These calculated values have been blurred a little, so none is exact.

Method: approximate hybrid DFT (HSE06); property: binding energy (positive if they attract) (Fermi level at the conduction band's bottom); structure: Ge replacing Si next to Ti replacing Si in β-Si3N4 (remark: Ge_Si–Ti_Si(-3) has rearranged away from the named sites; some electrons of Ge_Si–Ti_Si(-3) may be the host's own); value: about -0.53 eV.
Checked the approximate DFT (r2SCAN) binding energy (positive if they attract) (Al_Si(-1) + Pt_Si(+1) → Al_Si–Pt_Si(0)) for a substitutional Al dopant next to a substitutional Pt dopant in c-Si and got 1.14 eV.
What does approximate hybrid DFT (HSE06) give for the binding energy (positive if they attract) (v_Se(-1) + H_i(0) → v_Se–H_i(-1)) of a vacancy of Se next to interstitial H in 2H-WSe2 (P63/mmc)? about 1.64 eV.
The entry for B replacing Si next to B replacing Si in sinoite (Si2N2O) records the approximate DFT (r2SCAN) binding energy (positive if they attract) (B_Si(-1) + B_Si(-1) → B_Si–B_Si(-2)) as about -1.01 eV.
[approximate DFT (r2SCAN)] The binding energy (positive if they attract) (As_B(+2) + Si_B(+1) → As_B–Si_B(+3)) for an As-on-B antisite defect next to Si replacing B in cubic BAs (F-43m) is about -0.93 eV.
We consider N on O's site next to Ti on Hf's site in HfSiO4 (I41/amd), for which the approximate PBE0 binding energy (positive if they attract) (N_O(+2) + Ti_Hf(0) → N_O–Ti_Hf(+2)) is about 0.85 eV.
For reference, the approximate hybrid DFT (HSE06) binding energy (positive if they attract) (Fermi level at the host's own trapped hole's level) for Mg replacing In next to Zr replacing In in c-In2O3 (remark: the host may rearrange around Mg_In(+1)) is about -0.26 eV.
If you need the binding energy (positive if they attract) (Mg_Hf(0) + Nb_Hf(+1) → Mg_Hf–Nb_Hf(+1)) for Mg replacing Hf next to Nb replacing Hf in monoclinic HfO2 (remark: the host may rearrange around Mg_Hf–Nb_Hf(+1)), approximate DFT (r2SCAN) gives about -0.04 eV.
The predicted binding energy (positive if they attract) (Fermi level at the host's own trapped hole's level) for a Hf monovacancy next to an O monovacancy in monoclinic HfO2 (P21/c) (remark: the host may rearrange around v_Hf–v_O(+2); a lower state of v_Hf–v_O(+2) may be missing; v_Hf(+1) can rearrange into a lower defect; the host may rearrange around v_Hf(+1); a lower state of v_Hf(+1) may be missing), using approximate hybrid DFT (HSE06), is about 0.0 eV.
We report the approximate hybrid DFT (HSE06) binding energy (positive if they attract) (B_Si(+1) + N_O(+1) → B_Si–N_O(+2)) for B replacing Si next to a N-on-O antisite defect in sinoite (Si2N2O) as 1.86 eV.
If approximate hybrid DFT (HSE06) is used for Sc on Si's site next to interstitial F in 4H-SiC (P63mc), the resulting binding energy (positive if they attract) (Fermi level at the valence band's top) is 1.59 eV.
With the approximate DFT (r2SCAN) functional, the binding energy (positive if they attract) (Sn_Hf(0) + Sr_Hf(0) → Sn_Hf–Sr_Hf(0)) for Sn on Hf's site next to Sr on Hf's site in monoclinic HfO2 (P21/c) (remark: the host may rearrange around Sn_Hf–Sr_Hf(0); the host may rearrange around Sr_Hf(0)) works out to about 0.4 eV.
For S on C's site next to a vacancy of C in 4H-SiC (P63mc) (remark: S_C–v_C(+4) may not be converged), the binding energy (positive if they attract) (S_C(+2) + v_C(+2) → S_C–v_C(+4)) expected from approximate hybrid DFT (HSE06) is about -1.60 eV.
